Estimates, from a fitted model

Each compound, then its ML-estimated bandgap [electron volts]
TlReO3.92Se0.08 (I4_1/a) is 3.07
Sr2Ni0.06Zn0.94TeO6 (C2/m) is 4.11
Cs2IrCl5.82Sc0.18 is 2.18
Mg2Se4Si is 3.02
Ag2.82Na0.18InP2O8 is 3.30
Ag5B3Se6S is 1.83
CaLi3SbS3O14 is 5.13
WO1.53Se0.47 is 1.28